# ML estimates for possibly hypothetical materials

[ML-r²SCAN+rVV10] Al₂Ca₂SeS₄ (P3̄m1): κ_L (avg., isotopically pure, 300 K, r2SCAN-BTE) = 10 W/m-K
[ML-DFT (r2SCAN)] Nb₆C₅ deposited on 4H-SiC(0001̄): interfacial energy = 1.5 J/m²
[ML-r²SCAN+rVV10] Nb₃Pt(111) deposited on potassium lutetium sulfide (0001) (remark: this method failed a lab check): work per unit area to separate the interface into two free surfaces = 0.8 J/m²
[ML-DD-RSH-CAM] Ca2Mg(CO3)3 (P212121), interstitial O (remark: further charges may be stable): E(0/1−) - E_VBM = 4.8 eV